Estimated by a model fitted to DFT

film of Fm-3m CaS(100) on P-3m1 MgAl2C2(0001) | ML-estimated r2SCAN+rVV10 | ideal work of separation (W_sep): 0.67 J m⁻²
film of I4/m Zr5Te4(110) on P63/mmc Re(0001) | ML-estimated r2SCAN+rVV10 | ideal work of separation (W_sep): 2.19 J m⁻²
Pm-3m TbZn(110) on I4/mmm Ca4As2O(001) | ML-estimated r2SCAN+rVV10 (remark: this method failed a lab check: work of separation) | ideal work of separation (W_sep): 1.15 J m⁻²
Fdd2 PdF4(100) on R-3m MgB9N(0001) | ML-estimated r2SCAN+rVV10 | ideal work of separation (W_sep): 5.66 J m⁻²
film of Pm-3m ScRh3(111) on R-3 MgPdF6(01-12) | ML-estimated r2SCAN+rVV10 (remark: this method failed a lab check: work of separation) | ideal work of separation (W_sep): 3.59 J m⁻²
film of Pm-3m PrMg(100) on Im-3m Na(100) | ML-estimated r2SCAN+rVV10 | ideal work of separation (W_sep): 0.68 J m⁻²
film of Fm-3m DyH2(111) on F-43m YNiBi(110) | ML-estimated r2SCAN+rVV10 (remark: this method failed a lab check: work of separation) | ideal work of separation (W_sep): 1.53 J m⁻²
SrSnO3(001) with a Mo(110) overlayer | ML-estimated r2SCAN+rVV10 (remark: this method failed a lab check: a work of adhesion's change between two substrates) | separation work: 3.36 J m⁻²
film of Pm-3m HfIr3(100) on F-43m SiC(100) | ML-estimated r2SCAN+rVV10 (remark: this method failed a lab check: work of separation) | ideal work of separation (W_sep): 6.51 J m⁻²
R-3c Ti2O3(01-12) on Im-3m Nb(110) | ML-estimated r2SCAN+rVV10 | ideal work of separation (W_sep): 2.57 J m⁻²
film of P-62m Yb3Si5(10-11) on Fm-3m Ni(100) | ML-estimated r2SCAN+rVV10 | ideal work of separation (W_sep): 3.76 J m⁻²
film of Fm-3m Au(111) on Pnma Ca2Sn(001) | ML-estimated r2SCAN+rVV10 (remark: this method failed a lab check: work of separation) | ideal work of separation (W_sep): 1.88 J m⁻²
BeAl2O4(101) with a Nb(110) overlayer | ML-estimated r2SCAN+rVV10 (remark: this method failed a lab check: a work of adhesion's change between two substrates) | separation work: 2.08 J m⁻²
film of Pnma IrGe(001) on Pmc21 AlGaN2(100) [wurtzite (11-20)] | ML-estimated r2SCAN+rVV10 (remark: this method failed a lab check: work of separation) | ideal work of separation (W_sep): 2.33 J m⁻²
film of Fm-3m ScB12(111) on Fm-3m Mg2Ge(111) | ML-estimated r2SCAN+rVV10 (remark: this method failed a lab check: work of separation) | ideal work of separation (W_sep): 1.85 J m⁻²
Pnnm CrB4(001) on Im-3m Na(110) | ML-estimated r2SCAN+rVV10 | ideal work of separation (W_sep): 1.63 J m⁻²
film of F-43m CdTe(100) on Fm-3m Mg2Sn(110) | ML-estimated r2SCAN+rVV10 | ideal work of separation (W_sep): 0.67 J m⁻²
film of P63/mmc Zr2InN(0001) on Pm-3m PrMg(100) | ML-estimated r2SCAN+rVV10 | ideal work of separation (W_sep): 2.27 J m⁻²
SrMoO4(001) with a La(001) overlayer | ML-estimated r2SCAN+rVV10 (remark: this method failed a lab check: a work of adhesion's change between two substrates) | separation work: 1.36 J m⁻²
Pm-3m HfIr3(100) on P63/mmc Ti2GaN(10-11) | ML-estimated r2SCAN+rVV10 | ideal work of separation (W_sep): 4.63 J m⁻²
ZnF2(100) with a Pt3Sn(111) overlayer | ML-estimated r2SCAN+rVV10 (remark: this method has passed no lab check, and failed one on pairs that react) | separation work: 0.51 J m⁻²
film of I4/mmm In(101) on R-3 CrCl3(0001) | ML-estimated r2SCAN+rVV10 (remark: this method failed a lab check: work of separation) | ideal work of separation (W_sep): 0.26 J m⁻²
film of Pm-3m SrHg(111) on Pn-3m SiC2N4(100) | ML-estimated r2SCAN+rVV10 (remark: this method failed a lab check: work of separation) | ideal work of separation (W_sep): 1.77 J m⁻²
film of Fm-3m Pd(100) on P42/mnm TaO2(110) | ML-estimated r2SCAN+rVV10 | ideal work of separation (W_sep): 2.1 J m⁻²
MgTiO3(10−14) with a La(111) overlayer | ML-estimated r2SCAN+rVV10 (remark: this method failed a lab check: a work of adhesion's change between two substrates) | separation work: 1.5 J m⁻²
film of I4/mmm NbPd3(101) on Fd-3m LiGa(111) | ML-estimated r2SCAN+rVV10 | ideal work of separation (W_sep): 2.65 J m⁻²
film of P-62m TaN(10-10) on Pm-3m LaPb3(110) | ML-estimated r2SCAN+rVV10 | ideal work of separation (W_sep): 2.48 J m⁻²
zinc blende-structured SiC(110) with a Ce(111) overlayer | ML-estimated r2SCAN+rVV10 (remark: this method failed its lab check) | separation work: 3.27 J m⁻²
Pd(001) on NbSi2(11−21) (C40 structure) | ML-estimated r2SCAN+rVV10 (remark: this method has passed no lab check, and failed one on pairs that react) | separation work: 4.35 J m⁻²
film of I4/mmm Mn2Au(110) on Pm-3m SrHg(111) | ML-estimated r2SCAN+rVV10 | ideal work of separation (W_sep): 1.6 J m⁻²
film of P6/mmm NbB2(0001) on R-3m Sr3V2O8(0001) | ML-estimated r2SCAN+rVV10 (remark: this method failed a lab check: work of separation) | ideal work of separation (W_sep): 1.08 J m⁻²
Fm-3m ScB12(110) on P63mc Ru7B3(11-20) | ML-estimated r2SCAN+rVV10 | ideal work of separation (W_sep): 4.89 J m⁻²